None of the values below was calculated or measured; each is a machine-learned estimate of what the named method would yield. Some random noise has been added.

For Sb occupying one Si site at the buried interface of Pb-covered Si(111) (remark: an idealized interface), ML-r2SCAN gives the interface segregation energy (lowest-energy interface site minus semiconductor bulk site) as about -1.1 eV.
In this work, the pairwise binding energy for an interstitial N atom directly beside the Cd_Ge substitutional defect in SiGe (F-43m) (remark: all defects neutral) at the ML-HSE06 level is about 2.0 eV.
Property: neutral-pair binding energy; system: Ti at a site normally held by Si directly beside the Nb-on-Si substitution in Si; ML-HSE06 value: 2.51 eV.
For the neutral binding energy (referenced to the two isolated neutral defects, positive if pairing is favoured) of the centre in SiGe, ordered as zinc blende (the real alloy is random) resulting from the capture of an extra Ru atom between lattice sites by a vacant Si site, ML-HSE06 yields 3.2 eV.
When a single Se vacancy immediately neighbouring an added W atom on top of the layer in monolayer MoSe2 (remark: all defects neutral) is treated with ML-HSE06, the pair binding energy is about 2.1 eV.
Our ML-r2SCAN estimate of the interface segregation energy (referenced to the dopant inside the semiconductor, negative if the best interface site attracts it) for the P_Si substitutional defect at the SiGe(001) face beneath a layer of C49-TiSi2 (remark: an idealized interface) is -2.2 eV.
With exchange and correlation described by ML-HSE06, the binding energy (separated minus paired, all defects neutral) for Sr on the Si sublattice next to a vacant Si site in SiGe, ordered as zinc blende (the real alloy is random) is 2.9 eV.
